Surrogate-model predictions

crystal & case & theory & binding energy associated with S_O(0) + Y_Hf(-1) → S_O–Y_Hf(-1) [eV] \\
\hline
monoclinic HfO2 & sulfur replacing an oxygen atom paired with yttrium substituting for hafnium & ML-estimated HSE06 & 0.21 \\